Machine-learning estimates, not calculations

When diffusion of interstitial chromium in anatase TiO₂ (q=+1) is calculated with ML-estimated r²SCAN, the migration barrier is 0.91 eV. We ran surrogate r²SCAN on Ru migration by the interstitial mechanism in GaSb in F-43m (zinc-blende, charge +4) and found that its migration barrier is 1.34 eV. We ran ML-estimated r²SCAN on diffusion of interstitial palladium in zinc-blende BN (q=0) and found that its migration barrier is 1.24 eV. When vanadium migration by the interstitial mechanism in CaF2 in Fm-3m (fluorite-type, charge +2) is calculated with surrogate HSE06, the migration barrier is 2.22 eV. When diffusion of interstitial cobalt in ordered zinc-blende Si₀.₅Ge₀.₅ (q=0) is calculated with estimated HSE06, the migration barrier is 0.42 eV. When Cl migration by the interstitial mechanism in Si in Fd-3m (diamond-cubic, charge -1) is calculated with ML-predicted r²SCAN, the migration barrier is 1.13 eV. When Ti migration by the vacancy mechanism in Al in Fm-3m (fcc, on Al's site, paired with a vacancy of Al) is calculated with surrogate r²SCAN, the migration barrier is 1.59 eV. When diffusion of interstitial copper in orthorhombic YF₃ (q=+2) is calculated with ML-estimated HSE06, the migration barrier is 1.55 eV. When diffusion of interstitial aluminum in ordered zinc-blende In₀.₅Ga₀.₅As (q=+1) is calculated with ML-predicted r²SCAN, the migration barrier is 0.95 eV. We ran ML-predicted HSE06 on diffusion of aluminum-site tungsten via aluminum vacancies in corundum Al₂O₃ (q=-2) and found that its migration barrier is 3.04 eV. When diffusion of interstitial manganese in monoclinic ZrO₂ (q=0) is calculated with ML-r²SCAN, the migration barrier is 2.56 eV. When diffusion of interstitial antimony in zinc-blende CdTe (q=-1) is calculated with ML-predicted r²SCAN, the migration barrier is 0.64 eV. We ran ML-predicted HSE06 on diffusion of interstitial zirconium in 3C-SiC (q=0) and found that its migration barrier is 1.79 eV. When Cd migration by the vacancy mechanism in SnO2 in P42/mnm (rutile, on Sn's site, paired with a vacancy of Sn, charge -6) is calculated with estimated r²SCAN, the migration barrier is 2.1 eV. We ran estimated r²SCAN on diffusion of interstitial cobalt in β-Ga₂O₃ (q=0) and found that its migration barrier is 0.15 eV. We ran surrogate r²SCAN on Co migration by the interstitial mechanism in Cu2O in Pn-3m (cuprite, charge +1) and found that its migration barrier is 0.71 eV. When Mo migration by the interstitial mechanism in BeO in P63mc (wurtzite, charge +4) is calculated with surrogate HSE06, the migration barrier is 2.71 eV. We ran ML-estimated HSE06 on diffusion of interstitial palladium in zinc-blende AlAs (q=+2) and found that its migration barrier is 0.87 eV. When diffusion of interstitial silicon in zinc-blende BAs (q=-2) is calculated with ML-HSE06, the migration barrier is 1.52 eV. When diffusion of interstitial phosphorus in bixbyite In₂O₃ (q=+1) is calculated with ML-predicted r²SCAN, the migration barrier is 1.57 eV. We ran ML-predicted HSE06 on diffusion of hafnium-site lutetium via hafnium vacancies in monoclinic HfO₂ (q=-5) and found that its migration barrier is 2.91 eV. We ran ML-r²SCAN on W migration by the interstitial mechanism in Sc2O3 in Ia-3 (bixbyite, charge +6) and found that its migration barrier is 2.64 eV. When diffusion of zinc-site titanium via zinc vacancies in zinc-blende ZnSe (q=0) is calculated with ML-estimated HSE06, the migration barrier is 1.58 eV. When diffusion of interstitial tin in bulk 2H-WSe₂ (q=0) is calculated with ML-HSE06, the migration barrier is 1.28 eV. We ran ML-estimated r²SCAN on diffusion of zinc-site silicon via zinc vacancies in zinc-blende ZnS (q=0) and found that its migration barrier is 2.1 eV. We ran estimated r²SCAN on diffusion of interstitial sulfur in tetragonal SnO (q=+2) and found that its migration barrier is 1.06 eV.